Surrogate-model predictions

| crystal | theory | remark | work of separation [J/m²] |
|---|---|---|---|
| Ac(110) on top of Pt$_3$Ge(112) | ML-estimated r2SCAN+rVV10 | - | 3.94 |
| TaIr$_3$(110) on top of Cu$_2$GeSe$_3$(010) | ML-estimated r2SCAN+rVV10 | this method failed a lab check: work of separation | 3.14 |
| Fe(110) deposited on WSi$_2$(110) | ML-estimated r2SCAN+rVV10 | this method has passed no lab check, and failed one on pairs that react | 4.62 |
| Zr$_5$Ge$_3$(10-10) on top of SnO$_2$(100) | ML-estimated r2SCAN+rVV10 | this method failed a lab check: work of separation | 5.09 |
| Dy(10-10) on top of LiGa(110) | ML-estimated r2SCAN+rVV10 | - | 1.76 |
| YGe$_3$(010) on top of Sr$_2$NI(0001) | ML-estimated r2SCAN+rVV10 | this method failed a lab check: work of separation | 0.55 |
| YbHg(100) on top of SiC(110) [F-43m] | ML-estimated r2SCAN+rVV10 | this method failed a lab check: work of separation | 2.47 |
| NbSi$_2$(0001) on top of Fe(110) | ML-estimated r2SCAN+rVV10 | - | 4.89 |
| Ti$_2$AlC(0001) on top of BP(111)A | ML-estimated r2SCAN+rVV10 | this method failed a lab check: work of separation | 5.04 |
| SrAg$_5$(10-10) on top of TiO$_2$(100) [P4$_2$/mnm] | ML-estimated r2SCAN+rVV10 | this method failed a lab check: work of separation | 1.42 |
| In(101) on top of ScB$_{12}$(111) | ML-estimated r2SCAN+rVV10 | - | 2.07 |
| K$_3$AuO(110) on top of TiO$_2$(101) [I4$_1$/amd] | ML-estimated r2SCAN+rVV10 | - | 0.77 |
| Zr(0001) on LiYF4(112) (scheelite structure) | ML-estimated r2SCAN+rVV10 | this method failed a lab check: a work of adhesion's change between two substrates | 0.92 |
| Ti$_4$O$_5$(100) on top of TaNi$_2$(001) | ML-estimated r2SCAN+rVV10 | - | 3.11 |
| Fd-3m Si(100) on I4/mmm Sm2O2Te(102) | ML-estimated r2SCAN+rVV10 | - | 1.56 |
| P63/m Nb3Se4(10-10) on Pm-3m Ca3BiN(110) | ML-estimated r2SCAN+rVV10 | this method failed a lab check: work of separation | 0.99 |